formula & space group & theory & mean electron effective mass [m_e] \\
\hline
rubidium bismuth copper oxide Rb2BiCuO6 & P21/c & ML-DFT-r2SCAN & 4.2 \\
KLu(SO4)2 & R-3 & ML-DFT-r2SCAN & 0.59 \\
C15H14N2O2P & P-1 & ML-r2SCAN+rVV10 & 6.9 \\
Zr6SnO2F22 & P63mc & ML-DFT-r2SCAN & 27.0 \\
Pb3P2O2S6 & P-3m1 & ML-r2SCAN+rVV10 & 0.48 \\
C2H2K2N8O5 & Pnna & ML-r2SCAN+rVV10 & 10.9 \\
Dy2CuTi4O12 & P21/m & ML-DFT-r2SCAN & 8.3 \\
rubidium barium zinc selenide Rb2BaZn2Se4 & C2/m & ML-r2SCAN+rVV10 & 0.276 \\